amorphous As-S-Sb (40 at.% S and 7 at.% Sb, balance As)
functional: ML-r2SCAN+D3
remark: a learned potential made the glass
estimated band gap excluding tail states: 1.65 eV